Estimated by a model fitted to DFT

1. C [Fd-3m], Re hopping via vacancies, diamond-cubic, on C's site, paired with a vacancy of C, charge +2: ML-estimated r2SCAN migration barrier 8.69 eV
2. ZnSe [F-43m], vacancy-mediated arsenic diffusion, zinc-blende, on Zn's site, paired with a vacancy of Zn, charge +1: ML-r2SCAN migration enthalpy 2 eV
3. bulk 2H-WS2, complex of Ga substituting for W and Zr on the W sublattice at nearest-neighbour separation: estimated HSE06 reaction energy gain for Ga_W(-1) + Zr_W(-1) → Ga_W–Zr_W(-2) -0.05 eV
4. wurtzite AlN [P63mc], nearest-neighbor pair of a silicon atom occupying a nitrogen site and arsenic replacing an aluminum atom: ML-HSE06 (remark: shallow levels aren't counted) transition level for +5/+4 relative to the VBM 0.21 eV